Surrogate-model predictions

1. Cmcm NiB(110)/Cmcm TiSi2(021) stack: ML-r²SCAN+rVV10 interfacial work of separation 3.29 J/m²
2. Pm-3n Nb3Te(100)/Fm-3m ZrO2(110) stack: ML-r²SCAN+rVV10 (remark: this method failed a lab check: work of separation) interfacial work of separation 2.6 J/m²
3. Pm-3m TmIn3(100)/P4/nmm PrOI(001) stack: ML-r²SCAN+rVV10 (remark: this method failed a lab check: work of separation) interfacial work of separation 0.36 J/m²
4. I4/mcm BaTe2(100)/Pnma Ca2Ge(100) stack: ML-r²SCAN+rVV10 interfacial work of separation 1.5 J/m²
5. Fm-3m Pb(100)/P4/nmm LaSF(101) stack: ML-r²SCAN+rVV10 (remark: this method failed a lab check: work of separation) interfacial work of separation 0.52 J/m²
6. K(110)–rock salt-structured LiF(110) interface: ML-r²SCAN+rVV10 (remark: this method failed a lab check: a work of adhesion's change between two substrates) interfacial work of separation 0.32 J/m²
7. Pm-3n Cr3Si(111)/P-3m1 HfTe2(0001) stack: ML-r²SCAN+rVV10 interfacial work of separation 1.47 J/m²
8. Cmcm ZrSi(010) on Pbam Y4C5(010): ML-r²SCAN+rVV10 interfacial work of separation 2.35 J/m²
9. Cmcm Ta3N5(001)/Pnma Ca2Ge(011) stack: ML-r²SCAN+rVV10 interfacial work of separation 1.78 J/m²
10. Fm-3m Au(100)/P63/mmc Ru(0001) stack: ML-r²SCAN+rVV10 interfacial work of separation 3.29 J/m²
11. Fm-3m Li2Te(110)/P-3m1 CaMg2N2(10-11) stack: ML-r²SCAN+rVV10 interfacial work of separation 0.51 J/m²
12. P63/mcm Y5Ge3(0001) on R-3m Sb2Te3(0001): ML-r²SCAN+rVV10 (remark: this method failed a lab check: work of separation) interfacial work of separation 2.2 J/m²
13. Fm-3m ZrN(100)/P63mc GaN(10-10) stack: ML-r²SCAN+rVV10 (remark: this method failed a lab check: work of separation) interfacial work of separation 2.11 J/m²
14. Pbam Ru5Si3(010)/P-3m1 La2O2S(01-11) stack: ML-r²SCAN+rVV10 (remark: this method failed a lab check: work of separation) interfacial work of separation 1.32 J/m²
15. F-43m CdTe(100)/R-3m CdCl2(0001) stack: ML-r²SCAN+rVV10 interfacial work of separation 0.18 J/m²
16. Pm-3n Nb3Au(100)/P-6m2 WC(10-10) stack: ML-r²SCAN+rVV10 interfacial work of separation 4.4 J/m²